At the ML-r2SCAN level, an amorphous SiO₂–HfO₂ dielectric stack incorporating a layer of Pu–Cs–O with cation fractions of 75% Pu and 25% Cs (remark: a learned potential made the glass; this method failed a lab check; the HfO2 is largely crystalline) shows a threshold shift of -0.678 V.
According to ML-r2SCAN, largely disordered Ca₃Ni deposited on amorphous HfO₂ (remark: a learned potential made the glass) has a unrelaxed work of separation of 3.14 J/m².
According to ML-HSE06, C₁₀H₁₀F₃NO₇ (space group P1̄, triclinic) has a predicted band gap of 4.87 eV.
At the ML-r2SCAN+rVV10 level, P-3m1 AgScSe2(10-12) on I-42d CuInSe2(101) (remark: this method failed a lab check) shows a work of separation of 0.69 J/m².
At the ML-r2SCAN level, Y4HoAl10Ga5 (space group Pmm2) shows a bulk modulus of 82 GPa.
At the ML model of the study of adsorption in HSE06+D4 (starting from r2SCAN's structures) level, the (010) facet of Zn₂Co₂La (space group Fddd, orthorhombic) shows an adsorption energy of H by HSE06+D4 of -0.85 eV.
According to ML-r2SCAN, non-crystalline Ga₂₃Ge₂₁Se₅₆ (at.%) (remark: a learned potential made the glass) has a static dielectric constant of 12.5.
At the ML-r2SCAN level, non-crystalline Ag₁₁Si₂₈S₆₁ (at.%) (remark: a learned potential made the glass) shows a static dielectric constant of 7.49.